Estimates for ideal, clean interfaces

Crystal, Method, Remark, Interfacial work of separation [J/m^2]
trigonal ZrTe2(0001) grown on orthorhombic Cs2S3(110), estimated r2SCAN+rVV10, this method failed a lab check: work of separation, 0.26
cubic MgAu(111) grown on orthorhombic RbO(011), estimated r2SCAN+rVV10, this method failed a lab check: work of separation, 0.45
P-6m2 WC(11-20) on Pm-3m Ti3AlC(110), estimated r2SCAN+rVV10, -, 5
cubic GaAs(110) grown on trigonal BaMg2As2(0001), estimated r2SCAN+rVV10, -, 0.7
Pnma Nb2C(100) on P-6m2 ZrTe(11-20), estimated r2SCAN+rVV10, -, 2.46
α2-Ti3Al(0001) grown on cubic ZrIr3(111), estimated r2SCAN+rVV10, -, 5.66
hexagonal BaAg5(0001) grown on fcc Co(111), estimated r2SCAN+rVV10, -, 2.41
cubic YPd3(111) grown on tetragonal CuAl2(110), estimated r2SCAN+rVV10, -, 3.22
Be(0001) on PtSi(111) (MnP structure), estimated r2SCAN+rVV10, "this method has passed no lab check, and failed one on pairs that react", 2.4
rhombohedral BiFeO3(11-20) grown on TiO2(112) (I4_1/amd), estimated r2SCAN+rVV10, -, 1.14
hexagonal Re(10-11) grown on tetragonal Ni3P(110), estimated r2SCAN+rVV10, -, 3.99
P63/mcm Ti5Si3(10-10) on Fm-3m Mg2Ge(110), estimated r2SCAN+rVV10, this method failed a lab check: work of separation, 2.19